At the ML-r2SCAN level, La2Pd3AuP4 (space group P-4m2) shows a bare conduction-electron plasma energy E_p of 3.52 eV.

At the ML-r2SCAN level, TiAlScBeO6 (space group P212121, orthorhombic) (T = 300 K) shows a heat-capacity-weighted mean anharmonic linewidth relative to frequency (%) of 1.65.